Estimated by a model fitted to DFT

m-HfO2, 1NN complex of substitutional F on the O site with the C interstitial by ML-HSE06 (remark: shallow levels aren't counted) => transition level above valence band (+3/+2) 2.6 eV
GaN (space group P63mc), P_int [+1], wurtzite by surrogate r2SCAN => migration energy 1.12 eV
4H-SiC, W_Si substitutional defect directly beside the C_i defect by surrogate HSE06 => complex binding energy with E_F at mid-gap 2.16 eV